crystal  symmetry  system  functional  remark  result
Pbam Ca$_{2}$SnO$_{4}$ (101)/P2$_{1}$/c CaO$_{2}$H$_{2}$ (001) interface  -  -  ML-r2SCAN+rVV10  this method failed a lab check  work of separation 1.21 J/m²
cubic Ru$_{2}$BeRh  Im-3m, #229  -  ML-DFT-r2SCAN  -  bulk modulus 268 GPa
KNbO3/BiAl0.25Sc0.75O3 on NdGaO3(001)  -  -  an ML model of a dielectric-dependent hybrid+SOC  this method failed a lab check  electron barrier from the first layer into the second 1.40 eV
SrSiVO5  C2/c  -  ML-r2SCAN+U  without LO-TO splitting  top optical phonon 965 cm⁻¹
amorphous Al43Sr42Ti15 oxide  -  -  ML-DFT-r2SCAN  a learned potential made the glass  predicted gap with tail states 3.65 eV
ScZr4NbN6  C2/m  (11-1) surface  ML-DFT-r2SCAN  -  work function 2.38 eV
orthorhombic La$_{3}$SiN$_{4}$F  Pnma, #62  at 300 K  ML-DFT-r2SCAN  -  isotopically pure lattice thermal conductivity 2.42 W/(m K)
orthorhombic YBi$_{2}$TaO$_{7}$  Imma, #74  (011) facet, from the bulk band edges  ML-DFT-r2SCAN  -  ionization potential 5.67 eV
amorphous Hf1O1.71N0.19 on monolayer WSe2  -  -  ML-r2SCAN with hybrid band edges  a learned potential made the glass; this method failed a lab check  electron barrier 1.47 eV
triclinic Dy$_{3}$AgSiSe$_{7}$  P1, #1  -  ML-DFT-r2SCAN  4f levels left out  predicted band gap 1.83 eV
monoclinic Pb$_{4}$GeCa$_{2}$TeS$_{13}$  P2$_{1}$, #4  temperature: 300  ML-DFT-r2SCAN  -  mean lattice thermal conductivity with one isotope of each element at 300 K by the Boltzmann equation in r2SCAN 0.46 W/(m K)
orthorhombic Sr$_{2}$Zn$_{5}$Sn$_{5}$Pd$_{4}$  Cmmm, #65  -  ML-DFT-PBEsol  -  resistivity at 300 K 24.5 μΩ cm
monolayer PtTe2 on In(001)  -  -  ML-r2SCAN+rVV10  -  unrelaxed work of separation 0.52 J/m²
Bi (0001) in contact with rock salt-type ZrN (001)  -  -  ML-r2SCAN+rVV10  this method failed a lab check  work of separation 1.01 J/m²
K3SmAs2S8  C2/c  (110) surface, from the bulk band edges  ML-r2SCAN+rVV10  4f levels left out  ionization potential 5.90 eV
tetragonal Mg$_{2}$RhPt$_{9}$  P4/mmm, #123  -  ML-DFT-r2SCAN  -  shear modulus 89 GPa